## ThGaFe3Pd3 [No. 123], neutral vacant Th site (Va_{Th}), Th-rich chemical potentials
ML-DFT-r2SCAN results
defect formation enthalpy ΔHf: 3.48 eV

## Li2HfO3 [No. 36], neutral vacant O site (Va_{O}), O-rich chemical potentials
ML-DFT-HSE06 results
defect formation enthalpy ΔHf: 6.59 eV